Machine-learning estimates for known or invented materials (not first-principles results):

* DyN2O8Y (space group Pcca, no. 54): ML-r2SCAN κL (avg., isotopically pure, 300 K, r2SCAN-BTE) 2.4 W/(m K)
* RaCu(SeO3)2 (space group C2/c), at 300 K: ML-r2SCAN κ_lat without phonon-isotope scattering 1.7 W/(m K)
* O18P3Se3V2 (space group C2/c, no. 15), temperature: 300 K: ML-r2SCAN+U κ_lat without phonon-isotope scattering 1.8 W/(m K)
* YCl3 (space group R-3), at 300 K: ML-r2SCAN+rVV10 κ_lat without phonon-isotope scattering 1.2 W/(m K)
* O9SrZr4 (space group C2/m, no. 12): ML-r2SCAN κL (avg., isotopically pure, 300 K, r2SCAN-BTE) 4 W/(m K)
* Li6Nb8O36V4Zn3 (space group Cc, no. 9), temperature: 300 K: ML-r2SCAN κ_lat without phonon-isotope scattering 1.8 W/(m K)
* MgSc2S4 (space group Pbam), at 300 K: ML-r2SCAN κ_lat without phonon-isotope scattering 5 W/(m K)
* O2SSc2 (space group P4/m, no. 83): ML-r2SCAN κL (avg., isotopically pure, 300 K, r2SCAN-BTE) 10 W/(m K)